# Approximate values from a learned model for possibly hypothetical materials (not first-principles results)

According to ML-r²SCAN, Gd<sub>3</sub>AuO<sub>6</sub> (P-1) (remark: without LO-TO splitting) has a highest Γ-point phonon frequency of 639 cm-1.
At the ML-r²SCAN level, CoPdSi glass (atomic ratio Co:Pd:Si = 47:27:26) (remark: a learned potential made the glass) shows a mass density (ρ) of 8.45 g cm⁻³.